ML estimates for materials that may not exist (not first-principles results):

ML-hybrid DFT (HSE06) run on orthorhombic Ir2Mg4PtSn2Ti6 (#71) finished: formation energy per atom = -0.56 eV/atom